Surrogate-model predictions

corundum (Al₂O₃), Be_{Al}–La_{Al}
functional: estimated HSE06
remark: shallow levels aren't counted
transition level above valence band (+1/0): 1.2 eV

monoclinic HfO2 [P21/c], Ca on Hf's site next to Fe on Hf's site
functional: ML-HSE06
remark: shallow levels aren't counted
transition level above valence band (+1/0): 0.54 eV